Learned estimates of DFT results (not first-principles results)

| compound | space group | case | theory | result |
|---|---|---|---|---|
| Rb₂NaRhF₆ | #225 | - | ML-r2SCAN shifted to the HSE06 gap | refractive index at 589 nm 1.54 |
| Ni₆IrAg | #225 | - | ML-r²SCAN | lead of parallel spins over the best other order 40 meV per magnetic atom |
| Cs₃P(O₂)₄ | #121 | - | ML-r²SCAN | largest clamped film e31f 0.180 C/m² |
| Ba₃WN₃ | #176 | (0001) facet | ML-r2SCAN+rVV10 | tensile surface stress averaged over directions 0.40 N/m |